# A fitted model's guesses

| compound | symmetry | system | functional | remark | defect formation energy of the 0 charge state for EF at the valence band edge [eV] |
|---|---|---|---|---|---|
| SnTe4Zn2 | I-4, No. 82 | tellurium on the tin site, in the growth that favours it most | ML-r2SCAN+rVV10 with HSE06 band edges | further charges may be stable | 1.3 |